ML-r2SCAN+rVV10 gives GeInSbTe₄ [I4̄] an estimated VBM–CBM gap of 0.66 eV.
ML-r2SCAN+rVV10 with HSE06 band edges gives a Ta(110)/thortveitite-type Sc₂Si₂O₇(110) stack a φBn of 1.60 eV.
ML-HSE06 + SOC predicts that the interface of AlGaAs (Al fraction 0.6875) with AlAsP (P fraction 0.625), coherently strained to (001)-oriented GaAs (remark: this method failed a lab check) has a band offset VBM(Al₀.₆₈₇₅Ga₀.₃₁₂₅As) − VBM(AlAs₀.₃₇₅P₀.₆₂₅) of 0.39 eV.
ML-HSE06 + SOC predicts that In0.375Al0.25Ga0.375As0.1875Sb0.8125/ZnSe0.4375Te0.5625 on InAs(001) (remark: this method failed a lab check) has a band offset CBM(ZnSe₀.₄₃₇₅Te₀.₅₆₂₅) − CBM(In₀.₃₇₅Al₀.₂₅Ga₀.₃₇₅As₀.₁₈₇₅Sb₀.₈₁₂₅) of 0.20 eV.
ML-r2SCAN+rVV10 predicts that amorphous Ta₂O₅-B₂O₃-PbO (26.3 mol% B₂O₃ and 24.6 mol% PbO, balance Ta₂O₅) (remark: a learned potential made the glass) has an E of 64 GPa.
an ML model of a dielectric-dependent hybrid + SOC gives Sr0.5Pb0.5HfO3/BaSn0.25Ge0.75O3 on PrScO3(001) (remark: this method failed a lab check) a band offset CBM(BaSn₀.₂₅Ge₀.₇₅O₃) − CBM(Sr₀.₅Pb₀.₅HfO₃) of -3.11 eV.
ML-DFT (r2SCAN) gives C₃O₁₉Rh₂S₅ [P1̄] a bulk modulus K of 19.6 GPa.
ML-r2SCAN with HSE06 band edges gives RhGa on β-Ga2O3(-201) (remark: this method failed a lab check) a φBn of 0.54 eV.
ML-DFT (r2SCAN) gives the (100) surface of CrVO4 [Cmmm] a work function of 6.26 eV.
ML-hybrid DFT (HSE06) gives La₃P₄Ra [P2/c] an estimated VBM–CBM gap of 0.00 eV.
ML-DFT (r2SCAN) predicts that HfO₂ with a crystalline VWN₂ overlayer (remark: a learned potential made the glass; this method failed a lab check) has an effective work function of the metal on the dielectric of 3.91 eV.
ML-r2SCAN+rVV10 gives amorphous Hf₀.₆₇Al₀.₂₈Zr₀.₀₅OxNy (N/(N+O) = 0.28) (remark: a learned potential made the glass) a density of 8.17 g/cc.
ML-DFT (r2SCAN) gives PdSc on amorphous Al2O3 (remark: a learned potential made the glass; this method failed a lab check) an effective work function of the metal on the dielectric of 3.60 eV.
ML-DFT (r2SCAN) gives NdNi₈O₂₄Ru [P1̄] (remark: without LO-TO splitting) an ω_max(Γ) of 999 cm^-1.
ML-r2SCAN+rVV10 predicts that AsLaS₂Se₂ [P1̄] has a conduction-band effective mass of 0.82 m_0.
ML-r2SCAN with HSE06's shift predicts that amorphous Ta21Ge68S11 (remark: a learned potential made the glass; this method failed a lab check) has an estimated Tauc optical gap of 1.25 eV.
ML-r2SCAN+rVV10 with HSE06 band edges predicts that the Pd(111)/RuGe(100) contact (remark: this method failed a lab check) has a φBn of 0.32 eV.
ML-r2SCAN+rVV10 gives ordered FeSe₁.₅S₀.₅ [Pmn2₁] a mh* of 1.10 m_0.
ML-DD-r2SCANH with spin-orbit coupling predicts that Ba₂C₂Ca₃N₆ [C2/c] has an estimated VBM–CBM gap of 3.45 eV.
ML-r2SCAN+rVV10 predicts that the Vac(Ba)× defect in ordered Ba₂SbI₀.₇₅Br₀.₂₅ [Pmmn] (Ba-rich) has a formation energy E_f of 3.69 eV.
ML-G0W0 with spin-orbit coupling predicts that Ge₂O₇Pr₂ [P4₁2₁2] (remark: 4f levels left out) has an estimated VBM–CBM gap of 6.36 eV.
ML-r2SCAN+U and PBEsol+U gives Ac4TbCu3MoO14 [P-1] a static εr of 36.5.
ML-DFT (r2SCAN) predicts that a (113) slab of Al₂NiTa [P4₂/mmc] has a work function of 4.36 eV.
ML-r2SCAN, from the Fermi surface predicts that BaAg2Sn3 [P6/mmm] has a mean free-carrier plasma frequency ωpl of 5.01 eV.